- MgSe₀.₃₁₂₅S₀.₆₈₇₅–GaAs heterointerface, (001) orientation, at the in-plane lattice constant of Si₀.₃₁₂₅Ge₀.₆₈₇₅: ML-HSE06 with spin–orbit coupling (remark: this method failed a lab check) VBO (first layer − the second layer) -2.1 eV
- AlSb–Al₀.₅₆₂₅Ga₀.₄₃₇₅As₀.₃₇₅Sb₀.₆₂₅ heterointerface, (110) orientation, at the in-plane lattice constant of AlSb: ML-HSE06 with spin–orbit coupling (remark: this method failed a lab check) VBO (first layer − the second layer) -0.1 eV
- AlAs0.1875Sb0.8125/Zn0.25Cd0.125Mg0.625Se on InP(001): ML-HSE06 with spin–orbit coupling (remark: this method failed a lab check) VBO (first layer − the second layer) 1.9 eV
- Al₀.₄₃₇₅Ga₀.₅₆₂₅As₀.₅P₀.₅–Al₀.₆₈₇₅In₀.₃₁₂₅As heterointerface, (001) orientation, at the in-plane lattice constant of GaP: ML-HSE06 with spin–orbit coupling (remark: this method failed a lab check) VBO (first layer − the second layer) -0.3 eV
- Mg₀.₆₈₇₅Zn₀.₃₁₂₅S–Ga₀.₆₂₅In₀.₃₇₅As heterointerface, (001) orientation, at the in-plane lattice constant of In₀.₃₁₂₅Ga₀.₆₈₇₅As: ML-HSE06 with spin–orbit coupling (remark: this method failed a lab check) VBO (first layer − the second layer) -2.0 eV
- InP–AlP₀.₂₅As₀.₇₅ heterointerface, (001) orientation, at the in-plane lattice constant of InP: ML-HSE06 with spin–orbit coupling (remark: this method failed a lab check) VBO (first layer − the second layer) 0.0 eV
- MgSe₀.₁₂₅S₀.₈₇₅–Mg₀.₉₃₇₅Hg₀.₀₆₂₅S heterointerface, (001) orientation, at the in-plane lattice constant of ZnSe: ML-HSE06 with spin–orbit coupling (remark: this method failed a lab check) VBO (first layer − the second layer) 0.0 eV
- Ge–Al₀.₉₃₇₅In₀.₀₆₂₅P heterointerface, (001) orientation, at the in-plane lattice constant of GaAs₀.₁₈₇₅P₀.₈₁₂₅: ML-HSE06 with spin–orbit coupling (remark: this method failed a lab check) VBO (first layer − the second layer) 1.8 eV
- InP0.5625Sb0.4375/Al0.625Ga0.375Sb on CdSe0.375Te0.625(110): ML-HSE06 with spin–orbit coupling (remark: this method failed a lab check) VBO (first layer − the second layer) -0.2 eV
- In0.375Al0.125Ga0.5P/Zn0.75Mg0.25Se on GaAs(001): ML-HSE06 with spin–orbit coupling (remark: this method failed a lab check) VBO (first layer − the second layer) 0.6 eV
- In₀.₁₂₅Al₀.₈₁₂₅Ga₀.₀₆₂₅As₀.₄₃₇₅P₀.₅₆₂₅–Al₀.₅Ga₀.₅As₀.₅P₀.₅ heterointerface, (001) orientation, at the in-plane lattice constant of AlAs₀.₅P₀.₅: ML-HSE06 with spin–orbit coupling (remark: this method failed a lab check) VBO (first layer − the second layer) -0.2 eV
- Al0.9375Ga0.0625As0.1875Sb0.8125/In0.125Al0.5625Ga0.3125Sb on InP0.625Sb0.375(001): ML-HSE06 with spin–orbit coupling (remark: this method failed a lab check) VBO (first layer − the second layer) -0.3 eV
- InAs–GaAs heterointerface, (001) orientation, at the in-plane lattice constant of AlP: ML-HSE06 with spin–orbit coupling (remark: this method failed a lab check) VBO (first layer − the second layer) 0.4 eV
- AlAs/In0.3125Ga0.6875P on Si(001): ML-HSE06 with spin–orbit coupling (remark: this method failed a lab check) VBO (first layer − the second layer) 0.0 eV
- Ga₀.₈₇₅In₀.₁₂₅Sb–Zn₀.₆₈₇₅Cd₀.₃₁₂₅S₀.₃₇₅Te₀.₆₂₅ heterointerface, (001) orientation, at the in-plane lattice constant of InP: ML-HSE06 with spin–orbit coupling (remark: this method failed a lab check) VBO (first layer − the second layer) 1.2 eV
- In₀.₇₅Al₀.₁₂₅Ga₀.₁₂₅P–ZnTe₀.₁₂₅Se₀.₈₇₅ heterointerface, (110) orientation, at the in-plane lattice constant of AlAs: ML-HSE06 with spin–orbit coupling (remark: this method failed a lab check) VBO (first layer − the second layer) 0.3 eV